Learned estimates of DFT results for known or invented materials (not calculations)

formula & method & energy per unit area to separate the interface into unrelaxed slabs [J/m^2] \\
\hline
monolayer InSe/Tl(0001) & ML-r²SCAN+rVV10 & 0.4 \\
monolayer HfS2 on Ta2Se & ML-r²SCAN+rVV10 & 0.4 \\
monolayer MoSSe (S side down)/Ti$_3$C$_2$Cl$_2$ & ML-r²SCAN+rVV10 & 0.3 \\
monolayer PdSe2 on NiSi2(111) & ML-r²SCAN+rVV10 & 1.8 \\
monolayer PtSe2 on Cd(0001) & ML-r²SCAN+rVV10 & 0.6 \\
monolayer PtSe$_2$/In(101) & ML-r²SCAN+rVV10 & 0.6 \\
monolayer WSSe (S side down)/NbSe$_2$ & ML-r²SCAN+rVV10 & 0.3 \\
monolayer ZrS$_2$/Y(0001) & ML-r²SCAN+rVV10 & 3.0 \\